Predictions of a model fitted to DFT for known or invented materials (not simulated directly):

According to ML-r2SCAN+rVV10 with HSE06 band edges, Y on Ba's site in BaAgSb (P63/mmc) (in the growth that favours it most) (remark: further charges may be stable) has an E_form (E_F at midgap) of 1.15 eV. At the ML-r2SCAN meta-GGA level, Ti8O2N3 (I-43m) shows an estimated band-gap energy of 0.00 eV. According to ML-HSE06 hybrid DFT, Na3Tl2RuO6 (Cmm2) has an estimated band-gap energy of 0.70 eV. According to ML-r2SCAN on a learned potential's paths, O vacancy migration in ZnTiO3 (zinc metatitanate) (Pnma) (ion charge: -2, path: the easiest) has a migration energy of 0.72 eV. At the ML-r2SCAN+rVV10 level, glassy Si37.5Zr4.6O5.2N52.7 (remark: a learned potential made the glass) shows a density ρ of 3.34 g/cc. At the ML-r2SCAN meta-GGA level, Sn and Mg on each other's sites in MgSnN2 (Pna21) (charge: 0) shows a formation energy of a close antisite pair of 1.34 eV. According to ML-r2SCAN meta-GGA, BiMg7AlTe7 (R3m) has a m_e* of 0.220 mₑ. According to ML-r2SCAN meta-GGA, CsKAl4O10 (C2) has a shear modulus G of 24.5 GPa. According to ML-r2SCAN+rVV10 with HSE06 band edges, cubic barium telluride (100)/tetragonal tribarium silicate (001) has a valence band offset E_v(BaTe) − E_v(Ba3SiO5) of 0.41 eV. At the ML-r2SCAN+U level, Yb2Mn9O13 (P-1) shows a compression modulus of 144 GPa. At the ML-r2SCAN with HSE06's shift level, amorphous Ta2O5–HfO2–Bi2O3 (48.4 mol% Ta2O5, 36.1 mol% HfO2, 15.6 mol% Bi2O3) (remark: a learned potential made the glass; this method failed a lab check) shows an estimated E_Tauc of 4.42 eV. At the ML model of an optimally tuned hybrid level, Ba3Pa2Nb4N12 (Fd-3m) shows an estimated band-gap energy of 1.62 eV. At the ML-r2SCAN with HSE06's shift level, amorphous Mo64Hf29Nb7 oxide (remark: a learned potential made the glass; this method failed a lab check) shows an estimated E_Tauc of 4.04 eV. At the ML-r2SCAN meta-GGA level, Hf3Ni2PdAl3 (P-62m) shows a plasma frequency of 3.20 eV. At the ML-r2SCAN+rVV10 level, La4Te7 (P-42m) shows an enthalpy of formation of -1.75 eV/atom. According to ML-HSEsol, SrPbHf2Se2S4 (Pmn2_1) has a static k value of 47.4. At the ML-r2SCAN meta-GGA level, K2TiGa3O7 (R3) shows a compression modulus of 80 GPa. According to ML-PBEsol with spin–orbit coupling, LaV6Pb6 (P6/mmm) has a ρ(300 K) of 106 micro-ohm cm. According to ML-r2SCAN with HSE06 band edges, a titanium carbide/cadmium telluride (001) Schottky junction (remark: this method failed a lab check) has an n-type SBH of 0.30 eV. At the ML-HSE06 with spin–orbit coupling level, the silicon/AlxGa1−xAs (x = 0.3125) heterojunction, strained to Si (001) (remark: this method failed a lab check) shows a conduction band offset E_c(Al0.3125Ga0.6875As) − E_c(Si) of 0.45 eV. At the ML-r2SCAN meta-GGA level, Sr2LaHgAsO3 (P4/nmm) shows an enthalpy of formation of -2.44 eV/atom. At the ML-r2SCAN+U level, Na4PuO5 (I4/m) (remark: without LO-TO splitting) shows an ω_max(Γ) of 624 cm^-1. According to ML-r2SCAN meta-GGA, ScRu2Sn (Fm-3m) has a plasma frequency of 4.52 eV. At the ML-r2SCAN meta-GGA level, the (100) surface of NaIn3Ir2S8 (C2/m) shows a surface energy per unit area of 0.44 J m⁻². According to ML-r2SCAN meta-GGA, a dilute Si solute in Cr (Im-3m) has a solution energy E_sol (elemental solute reference) of -0.51 eV. At the ML-r2SCAN meta-GGA level, Rh3Ni on amorphous HfO2 with 7 O/nm² between them (remark: a learned potential made the glass; this method failed a lab check) shows an effective workfunction Φ_eff of 5.74 eV. At the ML-r2SCAN meta-GGA level, Y2Fe14B (P42/mnm) shows an enthalpy of formation of -0.02 eV/atom. At the ML-DD-r2SCANH with spin-orbit coupling level, InZr3N5 (C2/m) shows an estimated band-gap energy of 1.88 eV. According to ML-r2SCAN meta-GGA, Sn3AsO (P21/m) has a shear modulus G of 17.2 GPa. According to ML-DFT (PBEsol), LaGa2 (I41/amd) has a compression modulus of 73 GPa. At the ML-r2SCAN meta-GGA level, Ti2NCl2 MXene shows a shear modulus G of 23.6 GPa. According to ML-r2SCAN meta-GGA, Bi in dilute solid solution in Ir (iridium) (Fm-3m) has a solution energy E_sol (elemental solute reference) of 2.98 eV.